Surrogate-model predictions for real and hypothetical materials (not simulated directly).

With ML-r2SCAN, we obtain for Cu9YZr2 (R-3m, rhombohedral) a R(450 nm) of 51.2 %.
With ML-r2SCAN+rVV10, we obtain for TaTe8V3 (R-3m, rhombohedral) an atomization energy per atom of 4.05 eV atom⁻¹.
Calculations on As2Ga2Sr (I4/mmm, tetragonal) with ML-r2SCAN yield a R(650 nm) of 37.3 %.
With ML-r2SCAN+rVV10, we obtain for Ge2IrRh (P2_1, monoclinic) a DOS(EF) of 0.188 per eV per atom.